{"compound": "BaCaSiO4", "space_group": "Pnma", "method": "ML-HSE06", "net moment [μB/atom]": 0.000}
{"compound": "ZnSnWO6", "space_group": "P-31c", "method": "ML-r2SCAN", "vibrational free energy (50 K) [meV/atom]": 68.1}
{"compound": "Zr3V8GeRh20", "space_group": "I4/mmm", "method": "ML-r2SCAN", "reflectance (450 nm) [%]": 63.4}
{"compound": "AgInSeS", "space_group": "Cc", "method": "ML-DD-r²SCANH with spin-orbit coupling", "excess of the least direct gap over the band gap by DD-r2SCANH [eV]": 0.000}
{"compound": "intermetallic Zn3CuNiAg", "space_group": "P31m", "method": "ML-r2SCAN", "lowest plasma frequency [eV]": 6.85}
{"compound": "intermetallic Li2GaMg", "space_group": "F-43m", "method": "ML-r2SCAN", "daylight through a 10 nm film [%]": 31.7}
{"compound": "MnSb", "space_group": "Cmcm", "method": "ML-r²SCAN+rVV10", "size of the spin polarisation at Fermi level [%]": 20.7}
{"compound": "TlIn2F7 (thallium indium fluoride)", "space_group": "C2/m", "method": "ML-r²SCAN+rVV10", "transverse sound speed [km/s]": 2.04}